Properties predicted by machine learning for real and hypothetical materials (not calculations).

We ran ML-r2SCAN+rVV10 on CuZn(110)/Si-terminated ruthenium monosilicide (111) (remark: this method failed a lab check) and found that its work of separation W_sep is 2.65 J/m^2. We ran ML-r2SCAN+rVV10 on CuPd(110) on Sc2O3(110) (bixbyite structure) (remark: this method failed a lab check) and found that its work of separation W_sep is 1.28 J/m^2. We ran ML-r2SCAN+rVV10 on titanium nitride (001)/lanthanum oxybromide (001) (remark: this method failed a lab check) and found that its work of separation W_sep is 0.32 J/m^2. We ran ML-r2SCAN+rVV10 on scandium trialuminide (111)/zinc metatitanate (0001) (remark: this method failed a lab check) and found that its work of separation W_sep is 1.36 J/m^2. When Ru(0001) on Ta-ended Ta2N(0001) (ε-Fe2N structure) is calculated with ML-r2SCAN+rVV10 (remark: this method failed a lab check), the work of separation W_sep is 6.31 J/m^2. When chromium(110)/niobium disilicide (0001) is calculated with ML-r2SCAN+rVV10 (remark: this method failed a lab check), the work of separation W_sep is 4.43 J/m^2. We ran ML-r2SCAN+rVV10 on indium(101)/magnesium titanate (10−14) (remark: this method failed a lab check) and found that its work of separation W_sep is 0.51 J/m^2. We ran ML-r2SCAN+rVV10 on Ba(110) on BaO(001) (rock salt structure) (remark: this method failed a lab check) and found that its work of separation W_sep is 0.51 J/m^2. When ruthenium aluminide (110)/molybdenum mononitride (0001) is calculated with ML-r2SCAN+rVV10 (remark: this method failed a lab check), the work of separation W_sep is 3.67 J/m^2. When W(110) on MoB2(10−14) (rhombohedral MoB2 structure) is calculated with ML-r2SCAN+rVV10 (remark: this method failed a lab check), the work of separation W_sep is 4.76 J/m^2. When lead(001)/magnesium titanate (0001) is calculated with ML-r2SCAN+rVV10 (remark: this method failed a lab check), the work of separation W_sep is 0.50 J/m^2. When CuAu(101)/strontium fluoride (111) is calculated with ML-r2SCAN+rVV10 (remark: this method failed a lab check), the work of separation W_sep is 0.46 J/m^2. When chromium(110)/lithium tantalate (10−10) is calculated with ML-r2SCAN+rVV10 (remark: this method failed a lab check), the work of separation W_sep is 1.78 J/m^2. When W(110) on B-ended AlB2(0001) (aluminium diboride structure) is calculated with ML-r2SCAN+rVV10 (remark: this method failed a lab check), the work of separation W_sep is 5.26 J/m^2. When zinc(0001)/TiAl-terminated Ti3AlN(111) is calculated with ML-r2SCAN+rVV10 (remark: this method failed a lab check), the work of separation W_sep is 2.97 J/m^2. When Ta(110) on TiSi(210) (FeB structure) is calculated with ML-r2SCAN+rVV10 (remark: this method failed a lab check), the work of separation W_sep is 4.02 J/m^2. When rhodium(001)/antimony trioxide (100) is calculated with ML-r2SCAN+rVV10 (remark: this method failed a lab check), the work of separation W_sep is 1.16 J/m^2. We ran ML-r2SCAN+rVV10 on Pt3Sn(111)/sodium chloride (001) (remark: this method failed a lab check) and found that its work of separation W_sep is 0.42 J/m^2. We ran ML-r2SCAN+rVV10 on antimony(0001)/Al-terminated Ti2AlN(0001) (remark: this method failed a lab check) and found that its work of separation W_sep is 0.83 J/m^2. When palladium(001)/4H-type silicon carbide (10−10) is calculated with ML-r2SCAN+rVV10 (remark: this method failed a lab check), the work of separation W_sep is 3.68 J/m^2. We ran ML-r2SCAN+rVV10 on Sn(100) on C-ended Ti3AlC(111) (antiperovskite structure) (remark: this method failed a lab check) and found that its work of separation W_sep is 2.23 J/m^2. When ruthenium aluminide (110)/SrO-terminated strontium titanate (001) is calculated with ML-r2SCAN+rVV10 (remark: this method failed a lab check), the work of separation W_sep is 0.95 J/m^2. We ran ML-r2SCAN+rVV10 on strontium(001)/ruthenium monosilicide (110) (remark: this method failed a lab check) and found that its work of separation W_sep is 1.92 J/m^2. When Sn(100) on Ca-ended CaSnO3(010) (orthorhombic perovskite structure) is calculated with ML-r2SCAN+rVV10 (remark: this method failed a lab check), the work of separation W_sep is 0.64 J/m^2.